# Output of a DFT surrogate for real and hypothetical materials (not simulated directly)

At the ML-r2SCAN level, Rh2Pt10Pd2BiF (I4/mmm, no. 139) shows an E_f of -0.11 eV per atom.
According to ML-r2SCAN with HSE06 band edges, ErBi on diamond(001) (remark: this method failed a lab check; 4f levels left out) has an n-SBH of 4.37 eV.
At the ML-r2SCAN level, the (110) surface of CdGaAsS (Pca21) (from the bulk band edges) shows a valence band maximum below the vacuum level of 5.48 eV.
At the ML-r2SCAN level, Al7Tl6KS14 (R-3, no. 148) (temperature: 300) shows a directionally averaged lattice thermal conductivity κl at room temperature for a monoisotopic composition (Peierls–Boltzmann equation, r2SCAN) of 0.37 W/(m K).
At the ML-r2SCAN level, the (100) surface of Ce6MgN8 (Fm-3m) shows a γ_surf of 0.77 J/m^2.
At the ML-r2SCAN level, the TiPt2Ge (011) surface (Imm2, no. 44) shows a work function Φ of 4.63 eV.
At the ML-r2SCAN+rVV10 level, amorphous Ge47Si40Nb13 oxide (remark: a learned potential made the glass) shows an energy of formation from the elements of -2.36 eV per atom.
At the ML-r2SCAN with hybrid band edges, after melting in r2SCAN level, a film of a-SiZrO4 on Si (remark: this method failed a lab check) shows a band offset CBM(SiZrO4) − CBM(Si) of 1.76 eV.